Estimates, from a fitted model

# ML-estimated bandgap [electron-volts]
Na2SrSiMoS6 = 2.16
Al0.98Ga0.02P = 2.50
ZnH2 = 4.64
Y4P6S21 = 2.94
La0.02SmIn0.98O3 = 4.18
CuCd3(SCl2)2 = 2.38
Sr0.475Ba0.025TaO3 = 3.67
Ta2GeS6 = 1.07
LaNb(PbO3)2 = 3.10
cubic Cs1.95Na0.05AgBiBr6 (Fm-3m, No. 225) = 2.13
Hg0.94Cd0.06I = 2.23
Al0.29Ga0.71As = 1.80
CsSr3V4O10F7 = 3.02
Na2HfB1.6Fe0.4O6 = 2.89
Tl1.98Cs0.02HgGeS4 = 2.15
In8S2.9Te12.1 = 1.09
Al0.98Ga0.02N = 6.03
Ba3Bi2(PS4)4 = 2.52
BP0.9As0.1 = 2.10
Mn0.25Ti0.75S2 = 0.71
Li6Mn4Te3SO21 = 2.29
Sn0.12Ca0.88S = 3.24
CsScS2 = 3.18
Ca0.95Sn0.05Se = 3.63
KGeSb = 0.67
tetragonal Tl2SeBr6 (P4/mnc, No. 128) = 2.07
Ce3Mg0.5Si0.92Bi0.08S7 = 2.30
NaDySe1.9O0.1 = 2.99
Cu2NiMoO6 = 2.03
Sn0.54Ba0.46Te = 0.87
Sr2ScPO6 = 4.91
Li3V0.5P0.5O4 = 3.80